formula  method  remark  valence band offset of the first layer with respect to the second layer [eV]
LaScO₃/KSb₀.₂₅Ta₀.₇₅O₃ interface on a (001) SrTiO₃ substrate  an ML model of a dielectric-dependent hybrid + spin-orbit coupling  this method failed a lab check  0.50
Pb₀.₅Sr₀.₅HfO₃/KNbO₃ interface on a (001) Ba₀.₅Pb₀.₅TiO₃ substrate  an ML model of a dielectric-dependent hybrid + spin-orbit coupling  this method failed a lab check  0.88